Learned estimates of DFT results for materials that may not exist:

We ran ML-HSE06+D3 on cubic BeS (space group F$\bar{4}$3m) and found that its ion-clamped dielectric constant is 4.8.